Machine-learned estimates follow: all values approximate what the named method would give, and none is a calculation or measurement. Some random noise has been added.

In this work, the interface segregation energy (referenced to the dopant inside the semiconductor, negative if the best interface site attracts it) for one Nb atom in an interstitial position at the interface between LaH2 (relaxed from COD 1538926) and Si(111) (remark: an idealized interface) at the ML-r2SCAN level is about -0.26 eV.
What does ML-r2SCAN give for the dopant segregation energy (best interface site relative to the semiconductor interior, negative if the interface is preferred) of the Mg_Ge substitutional defect located at the Ge(111)/BaSi (relaxed from COD 2311051) boundary (remark: an idealized interface)? -1.27 eV.
The predicted total binding energy for the SiSb2V cluster in germanium (remark: all defects neutral), using ML-HSE06, is 2.6 eV.
For the interface segregation energy (lowest-energy interface site minus semiconductor bulk site) of the In/Si(110) heterointerface hosting O at an interstitial site (remark: an idealized interface), ML-r2SCAN yields -0.5 eV.
For the Sn-on-Si substitution directly beside an extra S atom between lattice sites in SiGe, ordered as zinc blende (the real alloy is random), the association energy (energy released on pairing, with all species neutral) expected from ML-HSE06 is 0.31 eV.
As for the NiAl(110)/Hf-ended orthorhombic perovskite-type SrHfO3(101) interface after the addition of 1.2e15 C atoms per square centimetre (remark: this method failed a lab check: a work of adhesion's change between two substrates), the interfacial work of separation (both surfaces relaxed, impurity retained by the one that binds it more strongly) with ML-r2SCAN+rVV10 comes out at 0.94 J/m².
Question: For the 1NN complex of one Zr atom in an interstitial position with Al substituting for Si in SiO2 (P3221), what is the association energy (energy released on pairing, with all species neutral) in ML-HSE06? Answer: about 7.40 eV.
According to ML-r2SCAN, the best-site segregation energy (interface minus semiconductor interior) for a single O interstitial at the interface that SiGe(001) forms with Sc (remark: an idealized interface) equals -2.67 eV.
For reference, the ML-HSE06 incremental interstitial binding energy for an interstitial Pd atom bound to a vacancy with three P on neighbouring lattice sites in Si (remark: all defects neutral) is about 3.2 eV.
With exchange and correlation described by ML-HSE06, the neutral-pair binding energy for an interstitial Zn atom next to Na at an interstitial site in silicon is about 1.4 eV.
Going by ML-r2SCAN, the interfacial segregation energy for the Co_i defect where Ta5Sb4 meets Ge(111) (remark: an idealized interface) should be -2.3 eV.
The segregation energy (best interface site versus semiconductor bulk, negative values favour pile-up) that ML-r2SCAN assigns to Al on the Si sublattice where Au2Ga (relaxed from COD 1510410) meets Si(110) (remark: an idealized interface) is -1.18 eV.
Checked the ML-r2SCAN relaxed separation work (lower of the values for leaving the impurity on the film or on the substrate) for the interface between Rh(111) and fluorite-type ThO2(111) containing an amount of N equivalent to 0.67 ML (remark: not checked against measurements) and got about 0.70 J/m2.
Note that the ML-HSE06 cumulative binding energy for a vacancy with one As and three Sb on neighbouring lattice sites in Ge (remark: all defects neutral) is 6.4 eV.
The ML-HSE06 value of the neutral-pair binding energy for the first-neighbour pair formed by the Mg-on-Sr substitution and a vacant Ti site in SrTiO3 (I4/mcm) is about 0.77 eV.
In the ML-HSE06 description of Cu at an interstitial site directly beside the Fe_Si substitutional defect in SiGe (F-43m), the defect binding energy (pair and separate parts all uncharged, positive means bound) is about 1.7 eV.
Using ML-r2SCAN, we find that the dopant segregation energy (best interface site relative to the semiconductor interior, negative if the interface is preferred) for Sb on a host lattice site at the buried interface of Cr-covered SiGe(001) (remark: an idealized interface) is -0.34 eV.
The ML-r2SCAN+rVV10 number for the relaxed interfacial work of separation of W(110) bonded to polar orthorhombic hafnia-type HfO2(210) with an amount of Cr equivalent to 1/3 ML in between (remark: this method failed a lab check: a work of adhesion's change between two substrates) is 2.5 J/m².
